Neural-network predictions for materials that may not exist (not simulated directly):

When Be3Bi2P4 in P1 is calculated with ML-r2SCAN+rVV10, the atomisation energy per atom is 3.61 eV/atom.

When Mg3Au4 in I4/mmm is calculated with ML-r2SCAN, the atomisation energy per atom is 3.19 eV/atom.

We ran ML-r2SCAN+rVV10 on Cs2CuLaCl6 in Fm-3m and found that its atomisation energy per atom is 4.03 eV/atom.

When Hf2GeO6 in P42/mnm is calculated with ML-r2SCAN+rVV10, the atomisation energy per atom is 6.97 eV/atom.

We ran ML-r2SCAN+rVV10 on La3Po3BiI6 in Pm and found that its atomisation energy per atom is 3.72 eV/atom.

We ran ML-r2SCAN on TaInN3 in Pm and found that its atomisation energy per atom is 5.47 eV/atom.

When Lu3TaFe2B12 in Pbam is calculated with ML-r2SCAN, the atomisation energy per atom is 6.52 eV/atom.

We ran ML-r2SCAN on Y2Ba3Ge3 in Aea2 and found that its atomisation energy per atom is 3.95 eV/atom.